These notes report only estimates from a machine-learned model of what the named methods would give, not calculations or measurements. Some random noise has been added.

The short answer is that the estimated r2SCAN interfacial dopant segregation energy for one Fe atom in an interstitial position at an interface site in the Sc5Si3/Si(111) stack (remark: an idealized interface) is -2.7 eV.
For the interfacial work of separation (both surfaces relaxed, impurity retained by the one that binds it more strongly) of an overlayer of Pd(111) on spinel-type MgAl2O4(001) with 13.8 atoms/nm² of Cl at the buried interface (remark: not checked against measurements), estimated r2SCAN yields about 0.1 J/m2.
[estimated HSE06] The total cluster binding energy for the vacancy-centred PSiV cluster in germanium (remark: all defects neutral) is 1.39 eV.
Next is a complex of one Co atom in place of a host Zn atom and substitutional Be on the Zn site at nearest-neighbour separation in wurtzite ZnO, where estimated HSE06 puts the neutral binding energy (referenced to the two isolated neutral defects, positive if pairing is favoured) at 1.4 eV.
Within estimated HSE06, the complex binding energy (sum of the two neutral formation energies minus that of the neutral pair) for a single Ru interstitial directly beside Nb at an interstitial site in Si (Fd-3m) comes to 0.62 eV.
In the case of Bi(0001) on Ta-ended TaB2(0001) (aluminium diboride structure) with Cl at 6.5 atoms per nm² trapped beneath the film (remark: this method has passed no lab check, and failed one on pairs that react), the work of separation after relaxation from estimated r2SCAN+rVV10 is 0.4 J/m².
For Nb(110) deposited over a sheet density of 1.3e15 C atoms per cm² on BaO-ended cubic perovskite-type BaTiO3(001) (remark: this method failed a lab check: a work of adhesion's change between two substrates), we find the estimated r2SCAN+rVV10 impurity-modified work of separation to be 0.7 J/m2.
According to estimated HSE06, the binding energy (cost of moving the two defects far apart, all species neutral) for the Au_i defect adjacent to one Te atom in place of a host O atom in hexagonal La2O3 equals about -0.2 eV.
According to estimated r2SCAN, the work of separation (relaxed, with the impurity staying on whichever surface gives the lower energy) for W(110) on Mo-ended CuAl2-type Mo2B(001) with C at 9.8 atoms per nm² between them (remark: not checked against measurements) equals about 5.09 J/m².
For a system consisting of substitutional Bi at the SiGe(110) face beneath a layer of ScIr2 (relaxed from COD 2310175) (remark: an idealized interface), the estimated r2SCAN interface segregation energy (referenced to the dopant inside the semiconductor, negative if the best interface site attracts it) is about -1.5 eV.
For the 1NN complex of one Ni atom in an interstitial position with interstitial Ti in germanium, the estimated HSE06 association energy (energy released on pairing, with all species neutral) is 1.40 eV.
The estimated r2SCAN+rVV10 functional places the relaxed adhesion energy (work per area to split the interface, minimized over which surface keeps the impurity) for CuAu(101)/Ti-ended aluminium diboride-type TiB2(0001) with 0.62 ML of H between film and substrate (remark: this method has passed no lab check, and failed one on pairs that react) at about 2.0 J/m2.
The value we adopt for the estimated HSE06 interstitial-to-cluster binding energy of the defect in Si made by adding one Hf atom in an interstitial position to the vacancy-centred CV cluster (remark: all defects neutral) is about 4.9 eV.
The value we adopt for the estimated HSE06 binding energy (neutral pair relative to its separate neutral parts, positive if bound) of Al substituting for Mo directly beside Hf at a site normally held by Mo in monolayer MoS2 is 0.9 eV.
Checked the estimated r2SCAN relaxed work of adhesion for Rh(111) on LaScO3(001) (orthorhombic perovskite structure) with 4.3e14 O atoms per square centimetre trapped beneath the film (remark: not checked against measurements) and got 1.2 J/m2.
We report the estimated r2SCAN bulk-to-interface segregation energy for Ta at an interstitial site at the Cd/Si(111) interface (remark: an idealized interface) as about -1.5 eV.
The estimated r2SCAN functional places the dopant segregation energy for S on the Si sublattice at the interface between TaPt2 and Si(001) (remark: an idealized interface) at -2.38 eV.
Going by estimated r2SCAN+rVV10, the work of adhesion (energy per area to part the interface into relaxed surfaces, leaving the impurity where the energy is lower) for Cu(111) on orthorhombic perovskite-type LaScO3(100) with 10.2 atoms/nm² of Si between them (remark: this method failed a lab check: a work of adhesion's change between two substrates) should be 1.67 J/m2.
